Predictions of a model fitted to DFT for materials that may not exist (not simulated directly)

Calculations on Rb3Hg2Cl7 (I4/mmm) with ML-HSEsol yield an estimated band gap of 1.58 eV.